Machine-learning estimates, not calculations

According to ML-predicted r2SCAN+rVV10, P-3m1 Ta2C(0001) on Fm-3m LaMg3(110) has a work of separation (WoS) of 3.1 J/m2.

According to ML-predicted r2SCAN+rVV10, Cu(001) on MgAl2O4(001) (spinel structure) (remark: this method failed a lab check: a work of adhesion's change between two substrates) has an interfacial cleavage energy of 0.8 J/m2.

According to ML-predicted r2SCAN+rVV10, a Pu2C3-type Y2C3(110)/rhombohedral Bi2Se3(0001) stack (remark: this method failed a lab check: work of separation) has a work of separation (WoS) of 2.1 J/m2.

At the ML-predicted r2SCAN+rVV10 level, Im-3m Fe(110) on P63/mmc Ru(0001) shows a work of separation (WoS) of 5.5 J/m2.

According to ML-predicted r2SCAN+rVV10, an α-SrBr2(001)/cubic CsAu(100) stack has a work of separation (WoS) of 0.5 J/m2.

At the ML-predicted r2SCAN+rVV10 level, Fm-3m Ca(111) on Fm-3m K2PdCl6(111) (remark: this method failed a lab check: work of separation) shows a work of separation (WoS) of 3.5 J/m2.

According to ML-predicted r2SCAN+rVV10, a palmierite-type Ba3P2O8(0001)/tetragonal AlInP2(100) [zincblende (110)] stack has a work of separation (WoS) of 0.3 J/m2.

At the ML-predicted r2SCAN+rVV10 level, a trigonal Ni2In3(01-11)/cubic FeRh(100) stack shows a work of separation (WoS) of 3.6 J/m2.